Estimates, from a fitted model

Columns: ML-estimated band-gap energy [electron volts]; ML-estimated volume per atom [Å³]
RhSn2.85Si0.15P3, 0.74, 20.6
MnBa(SnN2)2, 1.11, 15.51
BCsS2, 3.76, 29.4
S3ScY, 2.16, 21.3
FeNaO8Te2, 2.39, 12.18
Zn0.6Mg0.4Ga2O4, 4.67, 10.43
BrInSb2Te4 (C2/m), 0.81, 32.1
Br9Cs2NaSb2, 2.56, 36.5
DyNaSe2 (P2_1/c), 3.01, 25.5
CsLaSe2, 3.20, 35.8
HgCr1.9V0.1Se4, 0.68, 22.2
Ga0.917In0.083As0.11Sb0.89, 0.62, 28.3
Zn0.89Hg0.11Se, 1.92, 23.2
Ba2Ca0.4Sr0.6WO6, 3.63, 15.29
Sn0.8Ag3.2Se3S, 1.04, 24.7
Rb1.75Cs0.25PtBr6, 1.76, 32.2
Hf0.97Pd0.03S2, 1.90, 22.2
Ca0.9La0.1SnO3, 4.65, 12.56
Sb1.9Sm0.1Se3, 1.03, 27.3
Cu3As0.62Sb0.38S4, 1.10, 18.90
Na4PS9Si2Zn2, 3.27, 21.5
Cs6K6V3SbSe15, 1.59, 35.1
Sb0.77Bi0.23SeI (Pnma), 1.46, 31.5
FNaSe3, 2.10, 23.4